Estimates for ideal, clean interfaces

1T-PtTe₂(0001) covered by cubic V₃Sn(100); estimated r2SCAN+rVV10; work of separation: 1.95 J/m²
fluorite-type PrH₂(111) covered by cubic NdB₆(111); estimated r2SCAN+rVV10; work of separation: 1.51 J/m²
orthorhombic CaAg(111) covered by hexagonal Pd₂Si(112̄1); estimated r2SCAN+rVV10; work of separation: 2.23 J/m²
fcc Cu(100) covered by orthorhombic FeB(001); estimated r2SCAN+rVV10; work of separation: 3.2 J/m²
rutile IrO₂(110) covered by cubic BaMoO₃(100); estimated r2SCAN+rVV10; work of separation: 2.27 J/m²
R-3m Ti5Al2C3(0001) on R-3m Pt3Te4(0001); estimated r2SCAN+rVV10; work of separation: 2.69 J/m²
hexagonal InGaO₃(101̄0) covered by antiperovskite Ti₃AlN(110); estimated r2SCAN+rVV10 (remark: this method failed a lab check: work of separation); work of separation: 3.29 J/m²
hexagonal Pt₂Ge(101̄0) covered by body-centered tetragonal In(110); estimated r2SCAN+rVV10; work of separation: 2.29 J/m²
hexagonal Hf(101̄0) covered by tetragonal TiGa₃(001); estimated r2SCAN+rVV10; work of separation: 3.66 J/m²
P4/mbm Ta3B2(110) on R-3m Y2C(0001); estimated r2SCAN+rVV10; work of separation: 3.25 J/m²
orthorhombic Pd₂B(010) covered by tetragonal CuAl₂(211); estimated r2SCAN+rVV10; work of separation: 2.98 J/m²
monoclinic Nb₂Se₃(101̄) covered by hexagonal Be(101̄0); estimated r2SCAN+rVV10; work of separation: 0.82 J/m²